Surrogate-model predictions

Q: What does ML-r2SCAN+rVV10 give for the Nb$_{2}$AlC(0001) (P6$_{3}$/mmc)/Ir$_{2}$Si(001) (Pnma) interface?
A: The W$_{sep}$ is 5.58 J/m2.

Task: estimate the ML-r2SCAN+rVV10 result for Fm-3m Ag(110) on Cmcm NiB(111).
Answer: W$_{sep}$ 2.16 J/m2

Q: What does ML-r2SCAN+rVV10 give for the FeNi$_{3}$(100) (Pm-3m)/barium oxide (100) (Fm-3m) interface (remark: this method failed a lab check: work of separation)?
A: The W$_{sep}$ is 0.69 J/m2.

Task: estimate the ML-r2SCAN+rVV10 result for the cobalt(100) (Fm-3m)/barium hydride bromide (001) (P4/nmm) interface (remark: this method failed a lab check: work of separation).
Answer: W$_{sep}$ 0.46 J/m2